Machine-learning estimates, not calculations

hafnium carbide (100) [Fm-3m]/Sr₂Nb₅O₉(001) [P4/mmm] interface; ML-estimated r2SCAN+rVV10; work per unit area to separate the interface into two free surfaces 1.24 J m⁻²
nickel(II) sulfide (11-20) [R3m]/Sc₃InN(111) [Pm-3m] interface; ML-estimated r2SCAN+rVV10; work per unit area to separate the interface into two free surfaces 3.58 J m⁻²
aluminum(111) in contact with monoclinic tungsten trioxide-type tungsten trioxide (010); ML-estimated r2SCAN+rVV10 (remark: this method failed a lab check: a work of adhesion's change between two substrates); reversible work per unit area to separate the interface into two free surfaces 1.63 J m⁻²
niobium diselenide (0001) [P6₃/mmc]/4H silicon carbide (0001)A interface; ML-estimated r2SCAN+rVV10 (remark: this method failed a lab check: work of separation); work per unit area to separate the interface into two free surfaces 1.34 J m⁻²